Surrogate-model predictions

Crystal, Functional, Remark, Work of separation W_sep [J/m²]
P63/mmc Cr2AlC(0001) on I4/mmm Pt2Si(100), estimated r2SCAN+rVV10, -, 4.4
rhombohedral NaTmS2(10-14) on a tetragonal AgGaS2(110) substrate, estimated r2SCAN+rVV10, -, 0.7
monoclinic Ga2O3(100) on a wurtzite-derived Mg2PN3(100) substrate, estimated r2SCAN+rVV10, -, 0.9
Li(110) on YOF(0001) (rhombohedral oxyfluoride structure), estimated r2SCAN+rVV10, this method failed a lab check: a work of adhesion's change between two substrates, 0.7